Task: estimate the ML model of a learned potential result for a-Ga0.1Sb0.22Te0.68.
Answer: volumetric mass density 5.83 g/cm³

Q: What does ML-r2SCAN with HSE06 band edges give for ReSi on O-terminated diamond(001) (remark: this method failed a lab check)?
A: The n-type Schottky barrier height is 3.09 eV.